Estimated by a model fitted to DFT

| formula | theory | remark | ideal work of separation (W_sep) [J m-2] |
|---|---|---|---|
| Tc(0001) grown on KZnF3(110) | ML-r²SCAN+rVV10 | this method failed a lab check: work of separation | 0.94 |